Estimated by a model fitted to DFT

Crystal  Method  Work of separation [J/m2]
Co$_2$MnSn(100) [Fm$\bar{3}$m]/Ta$_2$AlC(0001) [P6$_3$/mmc] interface  estimated r2SCAN+rVV10  5.19